Learned estimates of DFT results (not simulated directly)

We ran ML-r2SCAN with HSE06's shift on glassy Al0.87Zr0.13OxNy (N/(N+O) = 0.34) (remark: a learned potential made the glass; this method failed a lab check) and found that its estimated Tauc gap is 4.15 eV.

When Pnma Sb2S3(101) on R-3 MgPSe3(0001) is calculated with ML-r2SCAN+rVV10 (remark: this method failed a lab check), the work of separation is 0.18 J/m².

We ran ML-r2SCAN with HSE06 band edges on F-site Po in beryllium gallium fluoride (BeGaF5) (No. 19) (remark: further charges may be stable) and found that its transition level above valence band (0/-1) is 5.92 eV.

We ran ML-r2SCAN+U+rVV10 on KFeO(SeO3) (No. 29) and found that its formation energy is -1.48 eV per atom.